Machine-learning estimates for real and hypothetical materials (not calculations)

With ML-r2SCAN+rVV10 with HSE06 band edges, we obtain for MgAu(110)/Sb2Te3(0001) (remark: this method failed a lab check) a φ_Bn of -0.3 eV.
Calculations on TiSi(210)/Zn2SnO4(010) [spinel (110)] with ML-r2SCAN+rVV10 with HSE06 band edges (remark: this method failed a lab check) yield a φ_Bn of 0.1 eV.
With ML-r2SCAN+rVV10 with HSE06 band edges, we obtain for Zr5Te4(100)/HfS3(001) (remark: this method failed a lab check) a φ_Bn of 0.2 eV.
Calculations on Pt(100)/GdVO4(100) with ML-r2SCAN+rVV10 with HSE06 band edges (remark: this method failed a lab check; 4f levels left out) yield a φ_Bn of 1.0 eV.
Calculations on Fe3Al(111)/AlAs(110) with ML-r2SCAN+rVV10 with HSE06 band edges (remark: this method failed a lab check) yield a φ_Bn of 0.9 eV.
Calculations on Ta2C(0001)/Sr3V2O8(0001) with ML-r2SCAN+rVV10 with HSE06 band edges (remark: this method failed a lab check) yield a φ_Bn of 0.4 eV.
With ML-r2SCAN+rVV10 with HSE06 band edges, we obtain for PdCoO2(0001)/GaAs(111)B, lattice match 2 (remark: this method failed a lab check) a φ_Bn of 0.7 eV.
Calculations on Ti2InN(0001)/hexagonal Si3N4(10-10) with ML-r2SCAN+rVV10 with HSE06 band edges (remark: this method failed a lab check) yield a φ_Bn of 3.1 eV.